Approximate values from a learned model for materials that may not exist (not simulated directly).

Compound, Space group, Case, Method, E_surf [J/m^2]
InAsSe, P-3m1, (01-12) surface, ML-DFT (r2SCAN), 0.4